Pt₅Pd₃ in P4/mmm, no. 123; ML-r²SCAN; interband part of Im ε(ω) at a photon energy of 5 eV 4.25
Al₃CuSn₆Sb₃Au₇ in P2/m, no. 10; ML-r²SCAN; interband part of Im ε(ω) at a photon energy of 5 eV 4.99